Estimated by a model fitted to DFT

| crystal | space group | case | method | remark | result |
|---|---|---|---|---|---|
| polar orthorhombic HfO2 | - | V_O defect adjacent to the N-on-O substitution | ML-estimated HSE06 | shallow levels aren't counted | transition level below conduction band (+3/+1) 4.44 eV |
| c-Si | - | In on Si's site next to interstitial N | ML-estimated HSE06 | shallow levels aren't counted | transition level below conduction band (0/-1) 0.02 eV |
| HfZrO4 | Pc | aluminum replacing a zirconium atom next to a Mg_Zr substitution, an ordered alloy | ML-predicted HSE06 | shallow levels aren't counted | CBM-referenced depth of ε(-1/-3) 3.84 eV |
| zinc-blende ZnSe | - | F atom occupying a Se site paired with a V_Se vacancy | ML-estimated HSE06 | shallow levels aren't counted | CBM-referenced depth of ε(+1/-1) 0.33 eV |
| α-quartz SiO2 | - | Cr_i-F_i complex | estimated HSE06 | shallow levels aren't counted | E_C − ε(+1/0) 3.94 eV |
| monoclinic ZrO2 | - | nearest-neighbor pair of interstitial O and substitutional Sc on the Zr sublattice | ML-predicted HSE06 | shallow levels aren't counted | transition level below conduction band (0/-1) 3.91 eV |
| w-AlN | - | nearest-neighbor pair of tellurium replacing a nitrogen atom and gallium on the aluminum site | surrogate HSE06 | shallow levels aren't counted | +1/0 thermodynamic level below the CBM 0.52 eV |
| beta-Si3N4 | P63/m | Sn on Si's site next to interstitial Fe | ML-predicted HSE06 | shallow levels aren't counted | E_C − ε(+1/0) 2.84 eV |
| 4H-SiC | - | nearest-neighbour pair of Mg substituting for Si and S occupying one C site | surrogate HSE06 | shallow levels aren't counted | CBM-referenced depth of ε(+1/0) 2.8 eV |
| bixbyite Y2O3 | - | first-neighbour pair formed by a single H interstitial and the Ga_Y substitutional defect | estimated HSE06 | shallow levels aren't counted | transition level below conduction band (+1/-1) 2.08 eV |
| quartz-type GeO2 | - | Be_Ge-C_O complex | ML-HSE06 | shallow levels aren't counted | depth of the +4/+3 level below the CBM 4.92 eV |
| bulk hexagonal BN | - | V_B-Cl_i complex | ML-predicted HSE06 | shallow levels aren't counted | charge transition level (-1/-2) below the conduction band minimum 1.07 eV |
| periclase (MgO) | - | Re substituting for Mg next to Sr at a Mg site | ML-HSE06 | shallow levels aren't counted | depth of the +2/+1 level below the CBM 3.12 eV |
| wurtzite GaN | - | Be_Ga substitutional defect next to the Na-on-Ga substitution | ML-HSE06 | shallow levels aren't counted | depth of the -1/-2 level below the CBM 2.06 eV |
| hexagonal La2O3 | - | N_O substitutional defect next to Sn at a site normally held by La | ML-HSE06 | shallow levels aren't counted | transition level below conduction band (0/-2) 1.44 eV |
| zinc-blende GaAs | - | molybdenum on the gallium site paired with silicon on the gallium site | ML-HSE06 | shallow levels aren't counted | +2/+1 transition level relative to the CBM (downward) 0.87 eV |
| InGaZnO4 | P2/m | complex of the Si_Zn substitutional defect and the Co_i defect at nearest-neighbour separation, an ordered alloy | ML-predicted HSE06 | shallow levels aren't counted | charge transition level (+3/+1) below the conduction band minimum 0.04 eV |
| zinc-blende CdTe | F-43m | substitutional Li on the Cd sublattice paired with a Li atom occupying a Cd site | ML-HSE06 | shallow levels aren't counted | CBM-referenced depth of ε(-1/-2) 1.29 eV |